These calculated values have been blurred a little, so none is exact.

Property: E_b (positive if bound) for (F_N-Sc_Ga)²⁺ formed from F_N²⁺ + Sc_Ga⁰; system: a substitutional F impurity at the N site neighboring a substitutional Sc impurity at the Ga site in wurtzite GaN (#186); approximate r²SCAN value: -0.1 eV.
The table lists the approximate HSE06 segregation energy from bulk Si0.75Ge0.25 for Sn in place of Ge or Si at the interface of Si on Si0.75Ge0.25(001) (1.66×10¹⁴ per cm²) (remark: the alloy is an ordered stand-in) as -0.08 eV.
Modelling a substitutional Y impurity at the Hf site neighboring a substitutional Y impurity at the Zr site in ordered Hf0.5Zr0.5O2 (#7, alloy with ordered site occupancy) (remark: the host may rearrange around Y_Hf–Y_Zr(+2); the host may rearrange around Y_Hf(+1); the host may rearrange around Y_Zr(+1)) with approximate PBE0, one finds that the E_b (positive if bound) for (Y_Hf-Y_Zr)²⁺ formed from Y_Hf⁺ + Y_Zr⁺ is 0.26 eV.
Q: What is the approximate r²SCAN segregation energy from bulk Si0.5Ge0.5 for a substitutional As impurity (Ge or Si site) at the Si0.5Ge0.5-on-Si(111) interface (0.65×10¹⁴/cm²) (remark: the alloy is an ordered stand-in)? A: about 0.02 eV.
The table lists the approximate r2SCAN (VASP, relaxed) change in electron barrier height (ΔΦ_B,n) for sample 3 of the Si0.5Ge0.5/amorphous Ti0.62(Si,Ge)0.38 junction with B in place of Si at site 1 of plane 3 (coordination shell: 4 Si) as about 0.2 eV.
The entry for As on N's site next to a vacancy of N in wurtzite GaN (P63mc) records the approximate HSE06 E_b (positive if bound) for Fermi level in the middle of the gap as 0.5 eV.
The change in electron barrier height (ΔΦ_B,n) that approximate HSE06+SOC assigns to Al substituting for Si in atomic plane 5 of the interface between amorphous Ti0.50(Si,Ge)0.50 and Si0.5Ge0.5 (site 1, coordinated by 2 Ge and 2 Si, sample 2) is about 1.03 eV.
Property: E_b (positive if bound) for Fermi level in the middle of the gap; system: a substitutional La impurity at the Hf site neighboring a substitutional Sc impurity at the Hf site in ordered Hf0.5Zr0.5O2 (#7, alloy with ordered site occupancy); approximate HSE06 value: about 0.1 eV.
System: a substitutional N impurity (Ge or Si site) at the Si0.5Ge0.5-on-Si(111) interface (1.95×10¹⁴/cm²) (remark: another sort of site lies lower; the alloy is an ordered stand-in); functional: approximate r²SCAN; relative energy E_rel on a lattice site in the 1st atomic plane of Si (main interface site taken as zero): 0.18 eV.
Density functional theory with approximate r2SCAN+rVV10 with HSE06 band edges puts the conduction band step from ScNiSb to BaAgP for P63/mmc BaAgP(10-12) on F-43m ScNiSb(110) at -0.1 eV.
The table lists the approximate r2SCAN+rVV10 with HSE06 band edges conduction band step from Sb2AsS2 to SnO for tetragonal tin monoxide (001) deposited on monoclinic Sb2AsS2(20-1) as about -0.8 eV.
